Estimates for ideal, clean interfaces

orthorhombic FeAl3Si2(110)/half-Heusler YNiSb(100) interface by estimated r2SCAN+rVV10 (remark: this method failed a lab check: work of separation) → work of separation 2.33 J/m²
CrB-type NiB(111)/tetragonal AlInP2(100) [zincblende (110)] interface by estimated r2SCAN+rVV10 (remark: this method failed a lab check: work of separation) → work of separation 1.48 J/m²